| Crystal | Space group | Case | Functional | Remark | Result |
|---|---|---|---|---|---|
| amorphous Al68Ti16Sc12Te4 oxide | - | - | ML-r²SCAN | a learned potential made the glass | static dielectric constant ε_0 12.6 |
| SnZr3S6 | P63/mcm | - | ML-r²SCAN | - | electron-phonon resistivity at 300 K 87 μΩ·cm |
| Sr0.5Pb0.5Zr0.5Sn0.5O3/KNbO3 (substrate: BaSnO3(001)) | - | - | an ML model of a dielectric-dependent hybrid + spin-orbit coupling | this method failed a lab check | band offset VBM(Sr0.5Pb0.5Zr0.5Sn0.5O3) − VBM(KNbO3) 0.33 eV |
| orthorhombic CaZrO3 (001)/cubic Ag2O (100) | - | - | ML-r2SCAN+rVV10 | this method failed a lab check | work of separation 1.49 J/m2 |
| Fe0.69Si0.12B0.19 glass | - | - | ML-r²SCAN | a learned potential made the glass | formation energy E_f -0.04 eV per atom |
| Cs10K3Li2Ga3As20 | Pnc2, no. 30 | - | ML-r2SCAN+rVV10 | - | effective mass of holes 2.96 m0 |
| TlBaI3 | Pnma, no. 62 | (111) facet | ML-r²SCAN | - | valence band maximum below the vacuum level 5.98 eV |
| As3(SeO3)3·H2O | P-1, no. 2 | - | ML-r2SCAN+U | - | effective mass of holes 4.2 m0 |
| ordered Zr0.75Ti0.25C | Pc, no. 7 | Ti–Zr exchange defect, charge: 0 | ML-r²SCAN | - | formation energy of a close antisite pair -0.06 eV |
| ZnWON2 | P1, no. 1 | silicon incorporated on the nitrogen sublattice | ML-DD-RSH-CAM | further charges may be stable | acceptor ionization energy (0/-) 1.96 eV |
| BaGa2As2O | Pmn21 | - | ML-r2SCANh | without LO-TO splitting | highest Γ-point phonon frequency 608 cm^-1 |
| Cr6ZnMg5 | Cmmm | (010) surface | an ML model of the study of adsorption in HSE06+D4 (starting from r2SCAN's structures) | - | HSE06-D4 adsorption energy of CO -1.69 eV |
| BaNbCr2CdCu2O11 | Cm, no. 8 | - | ML-r2SCAN+U | without LO-TO splitting | highest Γ-point phonon frequency 798 cm^-1 |
| a-Al2O3–crystalline HfNbN2 interface, with 2 interfacial O atoms per nm² | - | - | ML-r²SCAN | a learned potential made the glass | rigid work of separation 3.56 J/m2 |
| amorphous Ta0.41Ti0.35Nb0.24O2.325 | - | - | ML-r²SCAN | a learned potential made the glass | static dielectric constant ε_0 23.4 |
| ScMg2Au | F-43m | (110) surface | ML-RPBE | - | OH adsorption energy (RPBE) -2.01 eV |
| LiMgTiWO6 | R3 | - | ML-r2SCAN+rVV10 | - | estimated band gap 0.12 eV |
| Zr14Al3VN9 | P6_3/mmc, no. 194 | - | ML-r²SCAN | - | bulk modulus K 179 GPa |
| Cs4PrTiI4F7 | C2, no. 5 | - | ML-r2SCAN+rVV10 | - | effective mass of electrons 20.4 m0 |
| PbGe2O6 | C2/c, no. 15 | oxygen vacancy defect | ML-r2SCAN with HSE06 band edges | further charges may be stable | acceptor ionization energy (0/-) 2.54 eV |
| Li12InIr3F28 | Immm, no. 71 | (110) facet | ML-r²SCAN | - | surface energy σ 0.38 J/m2 |
| CsPd9Ag6S2 | P-3, no. 147 | (01-13) facet | ML-r2SCAN+rVV10 | - | vacuum work function 4.06 eV |
| ThOs4B4 | P4_2/n, no. 86 | - | ML-PBEsol | - | shear modulus 125 GPa |
| La2S2Se | R-3m, no. 166 | selenium-on-sulfur antisite defect, at the defect's most favorable μ limit | ML-r2SCAN+rVV10 with HSE06 band edges | further charges may be stable | midgap formation energy 0.19 eV |
| amorphous Ba9Te49Se42 | - | - | ML-r2SCAN+rVV10 | a learned potential made the glass | modulus of elasticity 19.0 GPa |
| a-HfSiO4–Ru3Zr interface | - | - | ML-r²SCAN | a learned potential made the glass | rigid work of separation 1.88 J/m2 |
| ScB2 | P6/mmm | - | ML-r²SCAN | without LO-TO splitting | highest Γ-point phonon frequency 755 cm^-1 |
| Ra3Cr2Se6 | R-3c, no. 167 | chromium-on-selenium antisite defect | ML-DD-RSH-CAM | further charges may be stable | trap level E_t − E_v (+/0) 0.93 eV |
| Al | Im-3m | dilute Ir solute | ML-r²SCAN | - | enthalpy of dissolution of the solute from its elemental form -2.28 eV |
| Y6OIn5 | Cmmm, no. 65 | - | ML-r²SCAN | - | estimated band gap 0.00 eV |
| SrHf0.5Ti0.5O3/Sr0.5Ca0.5HfO3 (substrate: KTaO3(001)) | - | - | an ML model of a dielectric-dependent hybrid + spin-orbit coupling | this method failed a lab check | band offset VBM(SrHf0.5Ti0.5O3) − VBM(Sr0.5Ca0.5HfO3) 0.29 eV |
| Y9Sc6Fe5Sn15 | C2/m, no. 12 | - | ML-r²SCAN | - | formation energy per atom -0.62 eV per atom |